Machine-learning estimates, not calculations

| Crystal | Space group | System | Method | Remark | Result |
|---|---|---|---|---|---|
| HfZrO4 | #7 | vacancy-Cu pair (Va_Zr–Cu_i), ordered alloy | ML-predicted DFT-HSE06 | - | pairing energy (neutral defects, energy cost of separating the pair) 6.89 eV |
| rhombohedral YOF | - | N_i migration, singly positive | ML-DFT-HSE06 | - | migration barrier 1.68 eV |
| AlN | - | Fe-Li pair (Fe_Al–Li_Al) | surrogate DFT-HSE06 | shallow levels aren't counted | (-3/-2) triple acceptor level above the valence band 4.64 eV |
| InGaAs2 | P-4m2 | Ba migration by the interstitial mechanism, ordered zinc-blende, charge +2 | estimated DFT-r2SCAN | - | migration barrier 1.19 eV |
| hexagonal La2O3 | - | I-Cl pair (I_O–Cl_i) | ML-predicted DFT-HSE06 | shallow levels aren't counted | (+1/+2) double donor level below the conduction band 2.84 eV |
| h-BN | P63/mmc | F on N's site next to Ta on B's site | ML-DFT-HSE06 | shallow levels aren't counted | (+3/+4) transition level above the valence band 0.68 eV |
| monoclinic HfO2 | - | Ca-Li pair (Ca_Hf–Li_Hf) | surrogate DFT-HSE06 | - | pairing energy ((Ca_Hf-Li_Hf) (q = -3) formed from Ca_Hf (q = -2) + Li_Hf (q = -1), energy cost of separating the pair) 0.52 eV |
| GaN | - | Be-Cu pair (Be_Ga–Cu_Ga) | ML-predicted DFT-HSE06 | - | pairing energy ((Be_Ga-Cu_Ga) (q = 0) formed from Be_Ga (q = 0) + Cu_Ga (q = 0), energy cost of separating the pair) 0.47 eV |
| cubic Y2O3 | #206 | F-C pair (F_O–C_i) | ML-estimated DFT-HSE06 | - | pairing energy ((F_O-C_i) (q = -1) formed from F_O (q = +1) + C_i (q = -2), energy cost of separating the pair) 1.26 eV |
| beta-Si3N4 | - | Lu-Zn pair (Lu_Si–Zn_Si) | surrogate DFT-HSE06 | - | pairing energy ((Lu_Si-Zn_Si) (q = -2) formed from Lu_Si (q = -1) + Zn_Si (q = -1), energy cost of separating the pair) -0.07 eV |
| beta-Ga2O3 | - | Cu-H pair (Cu_Ga–H_i) | estimated DFT-HSE06 | - | pairing energy ((Cu_Ga-H_i) (q = +1) formed from Cu_Ga (q = 0) + H_i (q = +1), energy cost of separating the pair) 0.5 eV |
| 4H-SiC | - | diffusion of C-site Sc via C vacancies, singly negative | surrogate DFT-r2SCAN | - | migration barrier 4.84 eV |